formula & functional & result \\
\hline
Fdd2 Au2O3(010) on I-42d CuGaS2(101) & ML-r²SCAN+rVV10 with HSE06 band edges & valence band step from CuGaS2 to Au2O3 -0.67 eV \\
orthorhombic YAlO3(001) on a trigonal Ag2BaS2(0001) substrate & ML-r²SCAN+rVV10 with HSE06 band edges & valence band step from Ag2BaS2 to YAlO3 -1.79 eV \\